Compound & Symmetry & Functional & Predicted bandgap [eV] \\
\hline
Zr$_2$Ge$_2$SiTe & Cmcm, No. 63 & ML-HSE06 & 0.0 \\
Ni3Ge5Au2O14 & P21 & ML-HSE06 & 2.2 \\